Every entry in this file is a machine-learned estimate of what the listed functional would return, not a calculated or measured result. Some random noise has been added.

Property: pair dissociation energy (energy needed to split the neutral pair into isolated neutral defects); system: the nearest-neighbour configuration of an adsorbed Ti atom and a single Ca atom replacing Te in monolayer MoTe2; ML-estimated HSE06 value: 0.9 eV.
For the neutral-pair binding energy for substitutional Ag on the Hf site and Na at a site normally held by Hf side by side in HfO2 (P21/c), the ML-estimated HSE06 value is -0.24 eV.
For the defect formed when a vacant O site captures one Pt atom in an interstitial position in θ-Al2O3 (remark: all defects neutral), we find the ML-estimated HSE06 defect-defect binding energy to be 6.0 eV.
When a pair of adjacent defects in rutile GeO2 comprising one Sb atom in place of a host O atom and C substituting for O is treated with ML-estimated HSE06, the binding energy (neutral pair relative to its separate neutral parts, positive if bound) is 2.3 eV.
Here the defect-pair binding energy for the Zn interstitial and substitutional C on the O site side by side in Y2O3 (remark: all defects neutral) is given by ML-estimated HSE06 as 5.6 eV.
The binding energy (cost of moving the two defects far apart, all species neutral) for Se at a site normally held by C as a nearest neighbour of the Ag interstitial in C, according to ML-estimated HSE06, is 1.6 eV.
ML-estimated HSE06 predicts the binding energy (energy released when two neutral defects form a neutral pair) for a defect pair in SnO (P4/nmm) with P occupying one O site next to one Fe atom in an interstitial position to be 1.40 eV.
According to ML-estimated HSE06, the binding energy (neutral pair relative to its separate neutral parts, positive if bound) for diamond with an interstitial Ag atom sitting right next to the Hf_C substitutional defect equals 2.25 eV.
